In place of calculations or measurements, all entries below give a machine-learned model's estimate of what the named method would yield. Some random noise has been added.

Result for Si at a site normally held by Hf paired with substitutional Y on the Hf site at nearest-neighbour distance in HfO2 (Pca21), ML-predicted HSE06 level, pair binding energy (energy of the isolated neutral defects minus that of the neutral pair): about 0.9 eV.
Here the binding energy (energy released when two neutral defects form a neutral pair) for the nearest-neighbour configuration of Ga on the Te sublattice and an extra Cr atom on the monolayer in monolayer MoTe2 is given by ML-predicted HSE06 as 1.6 eV.
The predicted binding energy (cost of moving the two defects far apart, all species neutral) for Zn occupying one Ti site with a single Au interstitial as its nearest neighbour in tetragonal SrTiO3, using ML-predicted HSE06, is 1.4 eV.
The value we adopt for the ML-predicted HSE06 defect-defect binding energy of Ag at a site normally held by La directly beside Pd at a site normally held by La in hexagonal La2O3 (remark: all defects neutral) is about -1.1 eV.
For one Li atom adsorbed on the sheet and one Te atom in place of a host S atom in adjacent positions in the monolayer WS2 lattice, the ML-predicted HSE06 binding energy (energy released when two neutral defects form a neutral pair) is 0.44 eV.
ML-predicted HSE06 predicts the binding energy (energy released when two neutral defects form a neutral pair) for a defect pair in litharge-type SnO with a single Na interstitial next to one Zn atom in place of a host Sn atom to be 1.3 eV.
For ZnS (F-43m) containing the Au_i defect and Au on the Zn sublattice as nearest neighbours, the pair binding strength (energy by which the neutral pair lies below its separate neutral constituents) expected from ML-predicted HSE06 is 1.9 eV.
Entry for S at a site normally held by P immediately neighbouring Te substituting for P in zinc-blende InP: ML-predicted HSE06 neutral-pair binding energy = 0.8 eV.
ML-predicted HSE06 | In2O3 with an interstitial Mo atom sitting right next to Mn substituting for In | binding energy (cost of moving the two defects far apart, all species neutral) | 2.5 eV
The ML-predicted HSE06 result for the binding energy (cost of moving the two defects far apart, all species neutral) of interstitial Ti paired with one C atom in an interstitial position at nearest-neighbour distance in In2O3 (Ia-3) is 1.9 eV.
Here the association energy (energy released on pairing, with all species neutral) for an extra B atom between lattice sites with substitutional C on the O site as its nearest neighbour in monoclinic HfO2 is given by ML-predicted HSE06 as 5.8 eV.
Turning to a single H adatom with the Sc adatom as its nearest neighbour in monolayer MoS2, the ML-predicted HSE06 neutral complex binding energy amounts to about 2.77 eV.
This section concerns a single Te atom replacing O adjacent to one Pd atom in place of a host Ga atom in Ga2O3 (remark: all defects neutral), whose defect-defect binding energy in ML-predicted HSE06 is 1.6 eV.
For Mo at an interstitial site and a single Li atom replacing Si on neighbouring sites in Si2N2O, the defect binding energy (pair and separate parts all uncharged, positive means bound) at the ML-predicted HSE06 level of theory is 7.6 eV.
Applied to an extra W atom between lattice sites and one Hf atom in an interstitial position in adjacent positions in the HfZrO4 (Pc) lattice, ML-predicted HSE06 gives the neutral complex binding energy as 0.50 eV.
